# Properties predicted by machine learning for real and hypothetical materials (not first-principles results)

With ML-r2SCAN+rVV10, we obtain for tungsten difluoride dioxide in Cc (remark: without LO-TO splitting) a top zone-centre optical mode of 1051 cm⁻¹.
Calculations on amorphous Ca70Zr16Ti8Pd6 with ML-r2SCAN (remark: a learned potential made the glass) yield a ΔE_form of 0.10 eV atom⁻¹.
Calculations on Bi3AsO7 in P212121 with ML-r2SCAN yield a modulus of rigidity of 33.6 GPa.
With ML-r2SCAN, we obtain for amorphous Y82Zr12Ti6 oxide (remark: a learned potential made the glass) a static k value of 19.6.
With ML-r2SCAN, we obtain for Ti₄IrZn intermetallic in P4/mmm a modulus of rigidity of 76 GPa.
With ML-r2SCAN+rVV10, we obtain for Rb2AgCl7 in C2/m a ΔE_f of -1.20 eV atom⁻¹.
With ML-r2SCAN+rVV10, we obtain for cubic Co₂MnSi(111)/tetragonal BaHfN₂(001) (remark: this method failed a lab check) a work of separation per unit area of 1.86 J m-2.
Calculations on a tetragonal Nb₅Si₃(110)/orthorhombic BaTiO₃(010) stack with ML-r2SCAN+rVV10 with HSE06 band edges (remark: this method failed a lab check) yield an n-type SBH of 0.12 eV.